# Machine-learning estimates for known or invented materials (not calculations)

- Sc6NdBi2 (P-62m): ML-r²SCAN+rVV10 (remark: 4f levels left out) estimated band gap 0.00 eV
- (P,W)Ox-inserted amorphous SiO2/HfO2 (inserted cations: 50% P, 50% W): ML-r2SCAN (remark: a learned potential made the glass; this method failed a lab check; the HfO2 is largely crystalline) threshold shift -0.353 V
- LiFeO2 (Fd-3m): ML-r²SCANh static dielectric constant 26.0
- ZrAsTe (R-3m), neutral missing Te atom, Te-rich conditions: ML-r²SCAN+rVV10 formation energy 1.99 eV
- LuHfGe (I4/mmm): ML-PBEsol shear modulus 52 GPa
- CuNiSn (Cmcm): ML-r2SCAN bulk modulus 136 GPa
- titanium disilicide (001) (Fddd) contact on calcium fluoride (111): ML-r²SCAN+rVV10 with HSE06 band edges (remark: this method failed a lab check) electron barrier 2.51 eV
- P21212 As2SO6(001) on I-42d AgAlS2(101): ML-r²SCAN+rVV10 with HSE06 band edges valence offset (film less substrate) -2.06 eV
- KRh2Sn (P63/mmc): ML-r2SCAN plasma frequency 4.07 eV
- Sr2Zn3CuAs6O21 (C2): ML-r²SCAN+U (remark: without LO-TO splitting) highest zone-center phonon 918 cm⁻¹
- LaVO4 (lanthanum vanadate) (I41/amd), Ce incorporated on the La sublattice, in the growth environment that most promotes this defect: ML-r²SCAN with HSE06 band edges (remark: further charges may be stable) formation energy with Fermi level in mid gap -0.24 eV
- K3AgCu2F9 (Pmn21): ML-r2SCAN shear modulus 22.5 GPa